molybdenum monocarbide (101̄1) (P6̄m2)/CaIr₂P₂(0001) (P3₂21) by ML-r2SCAN+rVV10 with HSE06 band edges (remark: this method failed a lab check) → hole barrier height 0.2 eV
palladium silicide (0001) (P6̄2m)/SrNiF₆(112̄0) (R3̄m) by ML-r2SCAN+rVV10 with HSE06 band edges (remark: this method failed a lab check) → hole barrier height 3.4 eV
V₂B₃(010) (Cmcm)/barium triselenide (100) (P4̄2₁m) by ML-r2SCAN+rVV10 with HSE06 band edges (remark: this method failed a lab check) → hole barrier height 0.9 eV
I41md NbAs(001) on Pnma SrIn2O4(001) by ML-r2SCAN+rVV10 with HSE06 band edges (remark: this method failed a lab check) → hole barrier height 3.5 eV
Ru₇B₃(0001) (P6₃mc)/lithium antimonide (110) (Fm3̄m), lattice match 3 by ML-r2SCAN+rVV10 with HSE06 band edges (remark: this method failed a lab check) → hole barrier height 0.5 eV
I4/mmm Pt2Si(112) on P63mc AlN(11-20) by ML-r2SCAN+rVV10 with HSE06 band edges (remark: this method failed a lab check) → hole barrier height 2.7 eV
Mo₅Ge₃(101) (I4/mcm)/indium germanate (010) (C2/m) by ML-r2SCAN+rVV10 with HSE06 band edges (remark: this method failed a lab check) → hole barrier height 3.7 eV
thorium monophosphide (100) (Fm3̄m)/strontium titanate (100) (Pm3̄m) by ML-r2SCAN+rVV10 with HSE06 band edges (remark: this method failed a lab check) → hole barrier height 3.2 eV
tin(100) (I4₁/amd)/silver indium sulfide (103) (I4̄2d) by ML-r2SCAN+rVV10 with HSE06 band edges (remark: this method failed a lab check) → hole barrier height 1.1 eV
Fm-3m ScSb(100) on Cmce BaSiN2(010) by ML-r2SCAN+rVV10 with HSE06 band edges (remark: this method failed a lab check) → hole barrier height 0.5 eV
HgIn(112̄0) (R3̄m)/barium aluminate (0001) (P6₃22) by ML-r2SCAN+rVV10 with HSE06 band edges (remark: this method failed a lab check) → hole barrier height 4.0 eV
C2/m NbAs2(10-1) on Fddd Sc2S3(001) by ML-r2SCAN+rVV10 with HSE06 band edges (remark: this method failed a lab check) → hole barrier height 1.3 eV
platinum diselenide (0001) (P3̄m1)/zinc gallate (110) (Fd3̄m) by ML-r2SCAN+rVV10 with HSE06 band edges (remark: this method failed a lab check) → hole barrier height 3.3 eV
tungsten(100) (Im3̄m)/copper indium oxide (011̄2) (R3̄m) by ML-r2SCAN+rVV10 with HSE06 band edges (remark: this method failed a lab check) → hole barrier height 1.5 eV
PdCoO₂(011̄5) (R3̄m)/lead selenide (110) (Fm3̄m) by ML-r2SCAN+rVV10 with HSE06 band edges (remark: this method failed a lab check) → hole barrier height 0.5 eV
Pnma Cr3C2(001) on Pca21 CoAsS(010) by ML-r2SCAN+rVV10 with HSE06 band edges (remark: this method failed a lab check) → hole barrier height 1.2 eV